Estimated by a model fitted to DFT

formula  space group  system  functional  remark  result
HfSiO4  I41/amd  Al on Hf's site next to Fe on Si's site  estimated HSE  shallow levels aren't counted  charge-state transition level (1-/2-) referenced to the VBM 2.25 eV
2H-MoS$_{2}$  P6$_{3}$/mmc  Zr substitutional on Mo next to a F interstitial  ML-predicted HSE  -  E$_{b}$ (positive = bound) for ($\mathrm{Zr_{Mo}}$-$\mathrm{F_{i}}$)$^{2-}$ from $\mathrm{Zr_{Mo}}^{2-}$ + $\mathrm{F_{i}}^{1-}$ + h⁺ -0.01 eV
alpha-quartz O$_{2}$Si  -  Hf substitutional on Si next to a Zn substitutional on Si  ML-HSE  -  E$_{b}$ (positive = bound) for ($\mathrm{Hf_{Si}}$-$\mathrm{Zn_{Si}}$)$^{0}$ from $\mathrm{Hf_{Si}}^{0}$ + $\mathrm{Zn_{Si}}^{0}$ 1.03 eV
InP  -  Mg substitutional on In next to a Cr interstitial  ML-predicted HSE  -  E$_{b}$ (positive = bound) for ($\mathrm{Mg_{In}}$-$\mathrm{Cr_{i}}$)$^{1+}$ from $\mathrm{Mg_{In}}^{1-}$ + $\mathrm{Cr_{i}}^{2+}$ 0.91 eV
monoclinic HfO$_{2}$  P2$_{1}$/c  Ba substitutional on Hf next to a Hf vacancy  estimated HSE  -  E$_{b}$ (positive = bound) for ($\mathrm{Ba_{Hf}}$-$\mathrm{V_{Hf}}$)$^{2-}$ from $\mathrm{Ba_{Hf}}^{2-}$ + $\mathrm{V_{Hf}}^{0}$ 2.23 eV
OSn  P4/nmm  interstitial Cu ($\mathrm{Cu_{i}}$) diffusion, tetragonal, q = +2  surrogate HSE  -  migration barrier 0.65 eV
AlAs  F-43m  O migration by the interstitial mechanism, zinc-blende, charge -2  surrogate HSE  -  migration barrier 2.11 eV
AlN  -  Mn substitutional on Al next to a Mn substitutional on Al  ML-predicted HSE  shallow levels aren't counted  charge-state transition level (2+/1+) under the CBM 4.83 eV